Formula, Symmetry, System, Method, Remark, Result
single-layer SnS2 on a TaS2 electrode, -, -, ML-r2SCAN+rVV10 with HSE06 band edges, this method failed a lab check, n-type SBH 1.11 eV
W(110) on TaN(10−10) (tungsten carbide structure), -, -, ML-r2SCAN+rVV10, this method failed a lab check, interfacial work of separation 3.68 J m⁻²
Ba3Rh7Au8, P-62m, (21-30) surface, ML-r²SCAN, -, surface energy 1.14 J m⁻²
tetragonal HfSc2InB, "P4/mmm, tetragonal", -, ML-r²SCAN, -, shear elastic modulus 86 GPa
"junction between In0.25Ga0.75As0.3125Sb0.6875 and InAs, pseudomorphic on GaSb(001)", -, -, ML-HSE06+SOC, this method failed a lab check, valence band discontinuity ΔE_v (positive if higher in the first layer) 0.47 eV
a-Ga8Se42Sn50, -, -, ML-r2SCAN+rVV10, a learned potential made the glass, modulus of elasticity 32.5 GPa
Ba (110)/BaO (110), -, -, ML-r2SCAN+rVV10, this method failed a lab check, interfacial work of separation 1.04 J m⁻²
"a-K2O-Al2O3-HfO2 (30.2 mol% K2O and 28.6 mol% Al2O3, balance HfO2)", -, -, ML-r2SCAN+rVV10, a learned potential made the glass, formation energy E_f -3.08 eV atom⁻¹
TiN(001) on HfSi(111) (FeB structure), -, -, ML-r2SCAN+rVV10, this method failed a lab check, interfacial work of separation 1.84 J m⁻²
single-layer WSe2 on a 1T-TaS2 electrode, -, -, ML-r2SCAN+rVV10, -, work per unit area to rigidly separate the interface 0.33 J m⁻²
amorphous Zn67Ga20In8S5 oxide, -, -, ML-r2SCAN+rVV10, a learned potential made the glass, ρ 5.43 g/cc
rhombohedral I2O3, "R-3c, rhombohedral", "(01-12)-oriented surface, from the bulk band edges", ML-HSE06, -, IP 6.46 eV
orthorhombic LaTaO4, "Pnna, orthorhombic", point defect Nb_Ta, ML-HSE06, further charges may be stable, (+1/0) charge transition level above the VBM 0.75 eV
orthorhombic Sc2GeTe, "Cmcm, orthorhombic", -, ML-r²SCAN, -, bulk modulus 71 GPa
monoclinic Be2Zn3Si3SbN9, "C2, monoclinic", -, ML-r²SCAN, -, r2SCAN electronic dielectric constant 5.05
BaCa4Be3Si6S20, P1, -, ML-r2SCAN+rVV10, -, hole mass 3.7 m0